Machine-learning estimates, not calculations

formula, symmetry, case, theory, result
bixbyite In2O3, Ia-3, "nearest-neighbor pair of an extra, interstitial copper atom and calcium on the indium site", ML-estimated HSE06, binding energy (Fermi level at the conduction band's bottom) 0.77 eV
polar orthorhombic HfO2, -, Mg_Hf substitution next to tungsten at a hafnium site, ML-predicted HSE06, energy released by the reaction Mg_Hf(-2) + W_Hf(-4) → Mg_Hf–W_Hf(-6) -0.99 eV
"crystalline InGaZnO4, with Ga and Zn ordered in rows", -, Zn_In substitutional defect immediately neighbouring a single B atom replacing In, surrogate HSE06, binding energy for all-neutral constituents 0.38 eV
HfSiO4, I41/amd, Al on the Si sublattice directly beside Ga occupying one Si site, estimated HSE06, binding energy (positive if they attract) (Al_Si(-1) + Ga_Si(0) → Al_Si–Ga_Si(-1)) 0.19 eV
w-AlN, -, Y occupying one Al site immediately neighbouring Lu on the Al sublattice, estimated HSE06, pair binding energy (Lu_Al(0) + Y_Al(0) → Lu_Al–Y_Al(0)) -0.11 eV
cubic Sc2O3, Ia-3, B on Sc's site next to C on O's site, surrogate HSE06, neutral binding energy 1.97 eV
wurtzite BeO, -, Hf on Be's site next to Nb on Be's site, estimated HSE06, binding energy (positive if they attract) (Fermi level at the valence band's top) -4.71 eV
β-Ga2O3, C2/m, H interstitial adjacent to B substituting for Ga, ML-HSE06, complex binding energy for total charge +1 0.57 eV
monoclinic ZrO2, -, nearest-neighbor pair of hafnium substituting for zirconium and chlorine in place of one oxygen atom, ML-estimated HSE06, binding energy of the +1 complex 0 eV
rock-salt MgO, -, N on O's site next to P on Mg's site, estimated HSE06, binding energy when E_F lies at the valence band's top -0.82 eV
anatase TiO2, I41/amd, S_O-V_Ti complex, surrogate HSE06, binding energy in the neutral charge state 4.77 eV
3C-SiC, F-43m, S on the C sublattice next to Bi on the C sublattice, ML-predicted HSE06, binding energy of the +1 complex 0.15 eV
wurtzite GaN, -, Li interstitial as a nearest neighbour of a single Be interstitial, ML-predicted HSE06, binding energy with the Fermi level at the conduction band's bottom -0.13 eV
β-Si3N4, -, nearest-neighbour pair of the P-on-Si substitution and In on the Si sublattice, surrogate HSE06, Fermi-level-dependent binding energy at mid-gap 0.8 eV
rhombohedral LaAlO3, -, single N atom replacing O adjacent to Ti on the La sublattice, ML-HSE06, binding energy (attraction positive) for N_O(0) + Ti_La(+1) → N_O–Ti_La(+1) 0.41 eV
α-quartz SiO2, -, nearest-neighbor pair of interstitial O and Fe on the Si site, ML-HSE06, binding energy (Fermi level at the valence band's top) 0.57 eV